Mg (0001) on a Sn-terminated CaSnO3 (010) (orthorhombic perovskite structure) substrate was studied in ML-r2SCAN+rVV10 with HSE06 band edges, where its φBn equals 0.3 eV. Within ML-r2SCAN+rVV10 with HSE06 band edges, RuAl (110) on a SrMoO4 (112) (scheelite structure) substrate is found to have a φBn of 1.0 eV. Co (0001) on a CaF2 (111) (fluorite structure) substrate was studied in ML-r2SCAN+rVV10 with HSE06 band edges, where its φBn equals 3.8 eV. Mo (110) on a Sc2O3 (110) (bixbyite structure) substrate was studied in ML-r2SCAN+rVV10 with HSE06 band edges, where its φBn equals 1.7 eV. Pd (111) on a BN (0001) (layered boron nitride structure) substrate was studied in ML-r2SCAN+rVV10 with HSE06 band edges, where its φBn equals 3.6 eV. Within ML-r2SCAN+rVV10 with HSE06 band edges, Bi (0001) on a Zr-terminated SrZrO3 (101) (orthorhombic perovskite structure) substrate is found to have a φBn of 2.6 eV. Within ML-r2SCAN+rVV10 with HSE06 band edges, Zn (0001) on a PbO (001) (litharge structure) substrate is found to have a φBn of 0.9 eV. Cd (0001) on an Y2Si2O7 (110) (thortveitite structure) substrate was studied in ML-r2SCAN+rVV10 with HSE06 band edges, where its φBn equals 2.4 eV. Within ML-r2SCAN+rVV10 with HSE06 band edges, W (110) on a LaInO3 (100) (orthorhombic perovskite structure) substrate is found to have a φBn of 0.8 eV. Rh(001) on LaOBr(001) (matlockite structure) was studied in ML-r2SCAN+rVV10 with HSE06 band edges, where its φBn equals 1.7 eV. Ag (001) on a SiO2 (110) (rutile structure) substrate was studied in ML-r2SCAN+rVV10 with HSE06 band edges, where its φBn equals 3.1 eV. Au (111) on a Nb2O5 (110) (B-type pentoxide structure) substrate was studied in ML-r2SCAN+rVV10 with HSE06 band edges, where its φBn equals 1.9 eV. Ag (111) on a LaPO4 (010) (monazite structure) substrate was studied in ML-r2SCAN+rVV10 with HSE06 band edges, where its φBn equals 3.6 eV. Ir (111) on a Si2N2O (010) (sinoite structure) substrate was studied in ML-r2SCAN+rVV10 with HSE06 band edges, where its φBn equals 4.5 eV. Within ML-r2SCAN+rVV10 with HSE06 band edges, Rh(001) on TeO2(101) (paratellurite structure) is found to have a φBn of 2.0 eV. Within ML-r2SCAN+rVV10 with HSE06 band edges, Rh(111) on In2O3(0001) (corundum structure) is found to have a φBn of 0.2 eV. Within ML-r2SCAN+rVV10 with HSE06 band edges, Os(0001) on ZnTiO3(10−14) (ilmenite structure) is found to have a φBn of 1.6 eV. Within ML-r2SCAN+rVV10 with HSE06 band edges, CoAl (110) on a GaN (10−10) (wurtzite structure) substrate is found to have a φBn of 1.3 eV. Bi(0001) on ZrO2(210) (polar orthorhombic hafnia structure) was studied in ML-r2SCAN+rVV10 with HSE06 band edges, where its φBn equals 2.2 eV. La (001) on a ZnO (10−10) (wurtzite structure) substrate was studied in ML-r2SCAN+rVV10 with HSE06 band edges, where its φBn equals -0.4 eV. Within ML-r2SCAN+rVV10 with HSE06 band edges, TiN(001) on GaPO4(01−12) (berlinite structure) is found to have a φBn of 1.8 eV. Within ML-r2SCAN+rVV10 with HSE06 band edges, CoAl(110) on BaF2(110) (fluorite structure) is found to have a φBn of 3.3 eV. Within ML-r2SCAN+rVV10 with HSE06 band edges, Al(111) on GaPO4(01−12) (berlinite structure) is found to have a φBn of 2.0 eV. Ir (111) on a Ga2O3 (100) (β-gallia structure) substrate was studied in ML-r2SCAN+rVV10 with HSE06 band edges, where its φBn equals 1.0 eV.